Estimated by a model fitted to DFT

HfZrO4 (space group Pc), Sc on Zr's site next to Sc on Zr's site, an ordered alloy by ML-estimated HSE06 hybrid DFT (remark: shallow levels aren't counted) => transition level ε(+1/0) measured from the VBM 0.5 eV
monoclinic ZrO2 (space group P21/c), Sn on Zr's site next to W on Zr's site by surrogate HSE06 hybrid DFT (remark: shallow levels aren't counted) => transition level ε(0/-2) measured from the VBM 4.17 eV
hafnium oxide (space group #29), silicon–potassium complex (Si_Hf–K_i) by ML-predicted HSE06 hybrid DFT (remark: shallow levels aren't counted) => transition level ε(+1/-1) measured from the VBM 4.88 eV
α-gallium nitride, phosphorus–titanium complex (P_N–Ti_Ga) by ML-HSE06 hybrid DFT (remark: shallow levels aren't counted) => transition level ε(+1/0) measured from the VBM 2.75 eV
w-aluminum nitride, chlorine–zinc complex (Cl_N–Zn_Al) by ML-predicted HSE06 hybrid DFT (remark: shallow levels aren't counted) => transition level ε(+1/-1) measured from the VBM 5.24 eV
alpha-alumina, tin–vacancy complex (Sn_Al–V_Al) by ML-predicted HSE06 hybrid DFT (remark: shallow levels aren't counted) => transition level ε(+1/0) measured from the VBM 1.12 eV
4H-silicon carbide, sulfur–beryllium complex (S_C–Be_i) by ML-HSE06 hybrid DFT (remark: shallow levels aren't counted) => transition level ε(+2/+1) measured from the VBM 2.31 eV
h-boron nitride (space group #194), iron–silicon complex (Fe_B–Si_B) by ML-HSE06 hybrid DFT (remark: shallow levels aren't counted) => transition level ε(-1/-2) measured from the VBM 4.55 eV
rhombohedral LaAlO3 (space group R-3c), B on Al's site next to interstitial H by surrogate HSE06 hybrid DFT (remark: shallow levels aren't counted) => transition level ε(+3/+2) measured from the VBM 0 eV
B4 zinc oxide, carbon–iron complex (C_O–Fe_Zn) by ML-HSE06 hybrid DFT (remark: shallow levels aren't counted) => transition level ε(+1/0) measured from the VBM 1.41 eV
diamond cubic silicon, manganese–nickel complex (Mn_i–Ni_i) by ML-estimated HSE06 hybrid DFT (remark: shallow levels aren't counted) => transition level ε(+1/0) measured from the VBM 0.94 eV